ML estimates for materials that may not exist (not simulated directly).

[ML-DFT (r2SCAN)] Ti₃Pt₁₂Sb [#123]: daylight through a 10 nm film = 10.4 %